SrMn2F6 in Pnma, #62 / ML-r2SCAN+U / formation enthalpy -3.39 eV per atom